Approximate values from a learned model for real and hypothetical materials.

film of SnCr on ZrO2
functional: ML-r2SCAN
remark: a learned potential made the glass
work of separation with slabs frozen at the interface geometry: 0.67 J/m²

Pr2YTaRe3B10 (C2/c, #15)
functional: ML-r2SCAN
incompressibility: 217 GPa

VNi2Ga on ZnO(10-10)
functional: ML-r2SCAN
interfacial energy: 0.95 J/m²

TlScO2(21-30) surface (P6_3/mmc, #194), from the bulk band edges
functional: ML-HSE06
E_vac − E_VBM: 4.60 eV

In0.4375Al0.25Ga0.3125P–Al0.125Ga0.875As heterointerface grown on ZnSe(001)
functional: ML-HSE06 + SOC
remark: this method failed a lab check
band offset CBM(Al0.125Ga0.875As) − CBM(In0.4375Al0.25Ga0.3125P): -0.17 eV

cubic HfIr3 (111) contact on cubic BaTe (100), lattice match 2
functional: ML-r²SCAN+rVV10 with HSE06 band edges
remark: this method failed a lab check
electron injection barrier: 0.37 eV

CoSn(PO4)2 (P21/m)
functional: ML-r²SCAN+U
me*: 0.60 m0

ZrTiRh2 (Pmmn, #59)
functional: ML-r2SCAN
formation energy per atom: -0.83 eV per atom